| formula | space group | method | remark | result |
|---|---|---|---|---|
| PbMo4ThO16 | P2_1/c | ML-r2SCAN, without spin-orbit coupling, over all directions | - | electron effective mass 3 m_e |
| Ir8Ga2In3Ti24 | F-43m | ML-r2SCAN | - | plasma frequency 1.3 eV |
| bilayer AgC2Se2O6F6 | - | ML-r2SCAN+rVV10 | this method failed a lab check | work of separation 0.19 J/m² |
| amorphous Ta77B19Te4 | - | ML-r2SCAN | a learned potential made the glass; the modulus is about 15% above a fully relaxed glass's | Young's modulus 176 GPa |
| In2Sc4CN(01-11) slab | P-3m1 | ML-PBEsol | - | surface energy 1.4 J/m2 |
| Se4O4 | I4 | ML-r2SCAN | without LO-TO splitting | highest zone-center phonon 756 cm-1 |
| Tl(0001) deposited on La-ended X1 oxyorthosilicate-type La2SiO5(010) | - | ML-r2SCAN+rVV10 with HSE06 band edges | - | electron barrier 2.2 eV |
| Ti3TlS6(0001) slab | P-3m1 | ML-r2SCAN | - | work function 3.8 eV |
| Si2CoAu | P4mm | ML-r2SCAN | - | predicted band gap 0.0 eV |
| amorphous Si62Ca24Y14 oxide | - | ML-r2SCAN+rVV10 | a learned potential made the glass | Young's modulus 75 GPa |
| Al2NbY12Ge24 | P-62m | ML-r2SCAN | - | resistivity at 300 K 89 μΩ cm |
| Ni3Ge/InGaAs2(001) Schottky junction | - | ML-r2SCAN | - | interface energy 1.0 J/m² |
| a-SiMgON (26.6 at.% Si, 16.3 at.% Mg, 32.6 at.% O and 24.6 at.% N) | - | ML-r2SCAN+rVV10 | a learned potential made the glass | density 2.9 g/cm³ |
| Al4AuSr(100) slab | Cmcm | ML-r2SCAN | - | work function 3.8 eV |
| Sn4CuSc2(041) slab | Cmcm | ML-r2SCAN | - | work function 4.2 eV |
| Ir5La10Sr3Ba2(10-10) slab | P-6m2 | ML-r2SCAN | - | surface energy 0.5 J/m2 |